Surrogate-model predictions

| Compound | Symmetry | Case | Method | Remark | Result |
|---|---|---|---|---|---|
| zinc-blende gallium arsenide | - | S-for-As substitution adjacent to a Cu interstitial (S_As–Cu_i) | ML-predicted HSE06 hybrid DFT | - | pairing energy for S_As (q = +1) + Cu_i (q = +1) ⇌ (S_As–Cu_i) (q = +2) (> 0 is attractive) -0.3 eV |
| ordered Hf0.5Zr0.5O2 | Pc, no. 7 | La-for-Zr substitution adjacent to a Li-for-Hf substitution (La_Zr–Li_Hf), an ordered alloy | ML-estimated HSE06 hybrid DFT | shallow levels aren't counted | (−/2−) thermodynamic transition level above the valence band edge 1.49 eV |
| 4H-silicon carbide | - | F-for-C substitution adjacent to a Mg-for-C substitution (F_C–Mg_C) | estimated HSE06 hybrid DFT | shallow levels aren't counted | (+/0) thermodynamic transition level below the conduction band edge 1.3 eV |
| IGZO | P2/m, no. 10 | N-for-O substitution adjacent to a vanadium interstitial, an ordered alloy | ML-predicted HSE06 hybrid DFT | - | pairing energy for E_F = E_v + E_g/2 (> 0 is attractive) 1.3 eV |
| monoclinic zirconia | P2_1/c, no. 14 | F-for-O substitution adjacent to a S-for-O substitution (F_O–S_O) | ML-HSE06 hybrid DFT | - | pairing energy for neutral pair from neutral constituents (> 0 is attractive) 0.32 eV |
| wurtzite gallium nitride | - | Ba-for-Ga substitution adjacent to a Hf-for-Ga substitution (Ba_Ga–Hf_Ga) | estimated HSE06 hybrid DFT | - | pairing energy for neutral pair from neutral constituents (> 0 is attractive) 2.8 eV |
| wurtzite AlN | P63mc | Ga on N's site next to I on N's site | ML-predicted HSE06 hybrid DFT | - | pairing energy for Ga_N (q = +2) + I_N (q = +2) ⇌ (Ga_N–I_N) (q = +4) (> 0 is attractive) -0.88 eV |
| indium phosphide | F-43m, no. 216 | Zr diffusing interstitially, zinc-blende, 1+ charge state | ML-predicted HSE06 hybrid DFT | - | migration barrier 1.72 eV |
| silicon-I | - | substitutional Au adjacent to substitutional Au (Au_Si–Au_Si) | ML-HSE06 hybrid DFT | shallow levels aren't counted | (0/−) thermodynamic transition level above the valence band edge 0.67 eV |
| cubic Y2O3 | Ia-3 | P on O's site next to Sn on Y's site | ML-estimated HSE06 hybrid DFT | shallow levels aren't counted | (4+/2+) thermodynamic transition level above the valence band edge 2.04 eV |
| hafnium silicate | I4_1/amd, no. 141 | Ru diffusing interstitially, zircon-type, neutral charge state | ML-predicted r2SCAN meta-GGA | - | migration barrier 0.97 eV |
| α-quartz SiO2 | P3221 | K on Si's site next to a vacancy of Si | surrogate HSE06 hybrid DFT | shallow levels aren't counted | (4−/5−) thermodynamic transition level above the valence band edge 6.49 eV |
| HfO2 | Pca21 | Fe on Hf's site next to Re on Hf's site | ML-predicted HSE06 hybrid DFT | - | pairing energy for Fe_Hf (q = -2) + Re_Hf (q = 0) ⇌ (Fe_Hf–Re_Hf) (q = -2) (> 0 is attractive) 0.15 eV |
| MgO | Fm-3m | Hf on Mg's site next to P on Mg's site | estimated HSE06 hybrid DFT | - | pairing energy for Hf_Mg (q = +1) + P_Mg (q = -1) ⇌ (Hf_Mg–P_Mg) (q = 0) (> 0 is attractive) 1.85 eV |
| rutile germanium dioxide | - | Cd-for-Ge substitution adjacent to a Ge monovacancy (Cd_Ge–V_Ge) | ML-estimated HSE06 hybrid DFT | - | pairing energy for Cd_Ge (q = -1) + V_Ge (q = 0) ⇌ (Cd_Ge–V_Ge) (q = -1) (> 0 is attractive) 1.43 eV |
| h-boron nitride | - | Be-for-B substitution adjacent to a Sb-for-B substitution (Be_B–Sb_B) | ML-predicted HSE06 hybrid DFT | shallow levels aren't counted | (0/−) thermodynamic transition level above the valence band edge 3.34 eV |
| zinc-blende cadmium telluride | - | Br-for-Te substitution adjacent to a N-for-Te substitution (Br_Te–N_Te) | ML-predicted HSE06 hybrid DFT | - | pairing energy for neutral pair from neutral constituents (> 0 is attractive) 1.89 eV |
| carbon | Fd-3m, no. 227 | V_C-mediated As_C diffusion, diamond-cubic, 2+ charge state | ML-r2SCAN meta-GGA | - | migration barrier 8.95 eV |
| tungsten diselenide | P6_3/mmc, no. 194 | As diffusing interstitially, bulk 2H, 3+ charge state | estimated HSE06 hybrid DFT | - | migration barrier 1.44 eV |
| cassiterite (tin dioxide) | - | Sb-for-Sn substitution adjacent to a Se-for-O substitution (Sb_Sn–Se_O) | ML-HSE06 hybrid DFT | - | pairing energy for neutral pair from neutral constituents (> 0 is attractive) 0.02 eV |
| zinc selenide | F-43m, no. 216 | V_Se-mediated C_Se diffusion, zinc-blende, neutral charge state | estimated r2SCAN meta-GGA | - | migration barrier 1.94 eV |
| gallium phosphide | F-43m, no. 216 | Hf diffusing interstitially, zinc-blende, 4+ charge state | surrogate r2SCAN meta-GGA | - | migration barrier 2.36 eV |
| β-silicon nitride | P6_3/m, no. 176 | C-for-Si substitution adjacent to a Zr-for-Si substitution (C_Si–Zr_Si) | ML-predicted HSE06 hybrid DFT | - | pairing energy for C_Si (q = 0) + Zr_Si (q = 0) ⇌ (C_Si–Zr_Si) (q = 0) (> 0 is attractive) 0.73 eV |
| corundum (alumina) | - | Cu-for-Al substitution adjacent to a Si-for-Al substitution (Cu_Al–Si_Al) | ML-predicted HSE06 hybrid DFT | - | pairing energy for n-type limit, E_F = E_c (> 0 is attractive) -0.61 eV |